# A fitted model's guesses for possibly hypothetical materials (not calculations)

[ML-r2SCAN+U] Cs₃FeO₃ (space group R-3m), at 300 K: isotopically pure lattice thermal conductivity = 0.75 W/(m K)
[ML-r2SCAN meta-GGA] Y₂Cu₂O₅ (space group C2/m), at 300 K: isotopically pure lattice thermal conductivity = 5.2 W/(m K)
[ML-r2SCAN+rVV10] InAsSe (space group Pm): mean lattice thermal conductivity with one isotope of each element at 300 K by the Boltzmann equation in r2SCAN = 4.5 W/(m K)
[ML-r2SCAN+rVV10] ScBr₂Cl (space group C2/m): mean lattice thermal conductivity with one isotope of each element at 300 K by the Boltzmann equation in r2SCAN = 2.01 W/(m K)
[ML-r2SCAN+D4] SrGeSe₂ (space group P2₁/c), temperature: 300: mean lattice thermal conductivity with one isotope of each element at 300 K by the Boltzmann equation in r2SCAN = 1.90 W/(m K)
[ML-r2SCAN+rVV10] Ag2SnGeS4 (space group Cc): mean lattice thermal conductivity with one isotope of each element at 300 K by the Boltzmann equation in r2SCAN = 0.50 W/(m K)
[ML-r2SCAN meta-GGA] LiInF4 (space group I41/a), at 300 K: isotopically pure lattice thermal conductivity = 3.6 W/(m K)
[ML-r2SCAN+rVV10] RaAt₂ (space group Fm-3m): mean lattice thermal conductivity with one isotope of each element at 300 K by the Boltzmann equation in r2SCAN = 1.01 W/(m K)
[ML-r2SCAN meta-GGA] LaAlO₃ (space group R-3c), at 300 K: isotopically pure lattice thermal conductivity = 9.9 W/(m K)
[ML-r2SCAN meta-GGA] KInSb₄ (space group Pnma): mean lattice thermal conductivity with one isotope of each element at 300 K by the Boltzmann equation in r2SCAN = 1.19 W/(m K)
[ML-r2SCAN meta-GGA] C6H7Br2NO (space group P21/c), at 300 K: isotopically pure lattice thermal conductivity = 1.18 W/(m K)
[ML-r2SCAN meta-GGA] Ag2CdSiTe2S2 (space group C2), at 300 K: isotopically pure lattice thermal conductivity = 0.57 W/(m K)
[ML-r2SCAN meta-GGA] Na4TiO4 (space group P-1): mean lattice thermal conductivity with one isotope of each element at 300 K by the Boltzmann equation in r2SCAN = 3.6 W/(m K)
[ML-r2SCAN meta-GGA] BaAs (space group P-62m), temperature: 300: mean lattice thermal conductivity with one isotope of each element at 300 K by the Boltzmann equation in r2SCAN = 2.26 W/(m K)
[ML-r2SCAN meta-GGA] RbCd₄P₃ (space group R-3m), at 300 K: isotopically pure lattice thermal conductivity = 1.17 W/(m K)
[ML-r2SCAN meta-GGA] La2Sn2O5Se2 (space group I4/mmm), at 300 K: isotopically pure lattice thermal conductivity = 7.0 W/(m K)
[ML-r2SCAN+rVV10] Ca₂CdP₂ (space group Cmc2₁), at 300 K: isotopically pure lattice thermal conductivity = 2.65 W/(m K)
[ML-r2SCAN meta-GGA] NaLi₂YSb₂ (space group P-3m1), temperature: 300: mean lattice thermal conductivity with one isotope of each element at 300 K by the Boltzmann equation in r2SCAN = 3.09 W/(m K)
[ML-r2SCAN meta-GGA] La6MoO12 (space group R-3): mean lattice thermal conductivity with one isotope of each element at 300 K by the Boltzmann equation in r2SCAN = 2.97 W/(m K)
[ML-r2SCAN+rVV10] In₂SiSe (space group I-42d), at 300 K: isotopically pure lattice thermal conductivity = 7.2 W/(m K)
[ML-r2SCAN meta-GGA] Ba₂LaSbO₆ (space group P2₁/c), at 300 K: isotopically pure lattice thermal conductivity = 1.51 W/(m K)
[ML-r2SCAN meta-GGA] Cs₂Pd₃Te₄ (space group P6₂22): mean lattice thermal conductivity with one isotope of each element at 300 K by the Boltzmann equation in r2SCAN = 0.49 W/(m K)
[ML-r2SCAN+rVV10] InAl₂Sb₃ (space group P6₃mc), temperature: 300: mean lattice thermal conductivity with one isotope of each element at 300 K by the Boltzmann equation in r2SCAN = 17.8 W/(m K)
[ML-r2SCAN+rVV10] CsKNaInP2 (space group C2/c), at 300 K: isotopically pure lattice thermal conductivity = 1.13 W/(m K)